Machine-learning estimates for real and hypothetical materials (not calculations):

According to ML-r²SCAN, Sc$_3$W$_2$Si$_3$C in #193 has a predicted electronic band gap of 0.00 eV.
At the ML-r²SCAN level, the Sc-Nb-Ni-Bi compound Sc$_4$Nb$_3$Ni$_3$Bi$_7$ in #186 shows a predicted electronic band gap of 0.00 eV.
At the ML-r²SCAN level, CuGe$_2$P$_3$ in #9 shows a predicted electronic band gap of 0.17 eV.
According to ML-r²SCAN, Zn4PbSi4 in C2/m has a predicted electronic band gap of 0.00 eV.
At the ML-r²SCAN level, LaLuFe$_2$O$_6$ (lanthanum lutetium iron oxide) in #31 shows a predicted electronic band gap of 1.63 eV.
At the ML-r2SCAN+rVV10 level, Tl$_3$ScSb$_2$Te$_6$ in #12 shows a predicted electronic band gap of 0.59 eV.
According to ML-r²SCAN, Ta2ZnGaNiRh in Cm has a predicted electronic band gap of 0.00 eV.
According to ML-r²SCAN, the Mg-Au-Al compound MgAu$_4$Al$_3$ in #139 has a predicted electronic band gap of 0.00 eV.
At the ML-PBEsol level, AmZnSbO in #129 shows a predicted electronic band gap of 0.00 eV.
According to ML-r2SCAN+U, Cs$_3$Zn$_2$CoF$_9$ (cesium zinc cobalt fluoride) in #8 has a predicted electronic band gap of 3.95 eV.
At the ML-PBEsol level, La$_2$Ba$_2$Fe$_3$Ru$_5$As$_4$P$_4$ in #35 shows a predicted electronic band gap of 0.00 eV.
At the ML-r2SCAN+rVV10 level, Lu$_2$SCl$_4$ in #15 shows a predicted electronic band gap of 4.17 eV.
According to ML-r²SCAN, Li$_4$HfZn$_2$N$_4$ (lithium hafnium zinc nitride) in #2 has a predicted electronic band gap of 2.25 eV.
According to ML-r²SCAN, Fe$_3$NiGe$_4$ (iron nickel germanide) in #12 has a predicted electronic band gap of 0.00 eV.
At the ML-r²SCAN level, the Ti-Nb-Ru compound TiNb$_3$Ru$_4$ in #123 shows a predicted electronic band gap of 0.00 eV.
At the ML-r2SCAN+rVV10 level, CuSO$_3$ in #150 shows a predicted electronic band gap of 1.04 eV.
According to ML-r²SCAN, Sr$_5$Mg$_{10}$Ge$_6$IrN$_4$ in #187 has a predicted electronic band gap of 0.00 eV.
According to ML-r²SCAN, Sr$_4$SnSe$_2$S$_3$ in #166 has a predicted electronic band gap of 1.98 eV.
According to ML-r2SCAN+rVV10, GeTe$_3$Pt$_9$C$_3$ in #47 has a predicted electronic band gap of 0.00 eV.
According to ML-r²SCAN, Mg5ZrAg4 in P4/mmm has a predicted electronic band gap of 0.00 eV.
At the ML-r2SCAN+rVV10 level, Sn$_3$CdAt$_8$ in #156 shows a predicted electronic band gap of 1.38 eV.
At the ML-r2SCAN+rVV10 level, Ge$_{12}$H$_{19}$N$_5$O$_2$ in #2 shows a predicted electronic band gap of 2.55 eV.
According to ML-r²SCAN, Li$_2$Ca$_{12}$In$_3$Cu$_{47}$Pt$_6$ in #123 has a predicted electronic band gap of 0.00 eV.
According to ML-r²SCAN, Dy$_6$TaTl$_2$N$_3$ (dysprosium tantalum thallium nitride) in #156 (remark: 4f levels left out) has a predicted electronic band gap of 0.00 eV.
According to ML-r2SCAN+rVV10, Ni$_2$Ga$_4$O$_2$S$_5$Cl$_2$ in #164 has a predicted electronic band gap of 1.21 eV.
According to ML-r²SCAN, Ba4CsO in I41/a has a predicted electronic band gap of 0.00 eV.
According to ML-r²SCAN, HfTa2Ti2Nb3 in R3m has a predicted electronic band gap of 0.00 eV.
At the ML-r²SCAN level, the Hf-Mn compound Hf$_2$Mn in #194 shows a predicted electronic band gap of 0.00 eV.
According to ML-r²SCAN, the V-Ru-Rh compound V$_5$Ru$_4$Rh in #123 has a predicted electronic band gap of 0.00 eV.
According to ML-r²SCAN, Ta$_3$FeB$_5$ (tantalum iron boride) in #190 has a predicted electronic band gap of 0.00 eV.
At the ML-r2SCAN+rVV10 level, AgYS$_2$ (silver yttrium sulfide) in #123 shows a predicted electronic band gap of 0.49 eV.
According to ML-r²SCAN, LiBeN (lithium beryllium nitride) in #55 has a predicted electronic band gap of 3.14 eV.